Estimates for ideal, clean interfaces

With ML-estimated r²SCAN+rVV10, we obtain for β-DyH₂(110) deposited on tetragonal Hf₃Ge₂(110) a work of separation of 2.52 J/m². With ML-estimated r²SCAN+rVV10, we obtain for P21/c Pd7Se2(001) on Pm-3m Fe4N(100) a work of separation of 3.69 J/m². With ML-estimated r²SCAN+rVV10, we obtain for cubic LaPb₃(111) deposited on cubic Laves phase PrMg₂(111) a work of separation of 1.59 J/m². With ML-estimated r²SCAN+rVV10, we obtain for cubic CsAu(110) deposited on tetragonal CuInS₂(101) a work of separation of 0.87 J/m². With ML-estimated r²SCAN+rVV10, we obtain for rhombohedral MoB₂(011̄2) deposited on B2 NdCd(110) a work of separation of 2.78 J/m². Calculations on Pm-3m VRh3(100) on Pnma TiB(001) with ML-estimated r²SCAN+rVV10 yield a work of separation of 5.17 J/m². Calculations on tetragonal NbAs(001) deposited on orthorhombic CaTiO₃(010) with ML-estimated r²SCAN+rVV10 (remark: this method failed a lab check: work of separation) yield a work of separation of 2.75 J/m². With ML-estimated r²SCAN+rVV10, we obtain for rhombohedral PdCoO₂(011̄5) deposited on orthorhombic Sc₂Te₃(001) (remark: this method failed a lab check: work of separation) a work of separation of 1.49 J/m². Calculations on γ-Ni(100) deposited on rhombohedral Al₂O₃(0001) with ML-estimated r²SCAN+rVV10 (remark: this method failed a lab check: work of separation) yield a work of separation of 1.52 J/m². Calculations on orthorhombic K₂SO₄(100) deposited on hexagonal K₃P(101̄0) with ML-estimated r²SCAN+rVV10 yield a work of separation of 0.57 J/m². Calculations on cubic NaF(100) deposited on cubic Mg₂Si(111) with ML-estimated r²SCAN+rVV10 yield a work of separation of 0.53 J/m². With ML-estimated r²SCAN+rVV10, we obtain for R-3m Bi4Se3(0001) on Pm-3m YAg(110) a work of separation of 2.21 J/m².